Within ML-HSE06 with spin-orbit coupling, Cs3Ac2NpSe6 (C2/m) is found to have a predicted band gap E_g of 2.16 eV.
Within ML-r2SCAN+rVV10, F-43m BAs(111)A on R3m MoS2(0001) (remark: this method failed a lab check) is found to have an interfacial work of separation of 0.53 J m⁻².
K4(SbO3)2·3H2O (No. 15) was studied in ML-HSE06 hybrid DFT, where its ε_inf equals 2.52.
Within ML-HSE06 with spin–orbit coupling, the germanium–In0.1875Al0.6875Ga0.125P heterointerface grown on In0.5Ga0.5P(001) (remark: this method failed a lab check) is found to have a CBM of In0.1875Al0.6875Ga0.125P relative to Ge of -0.12 eV.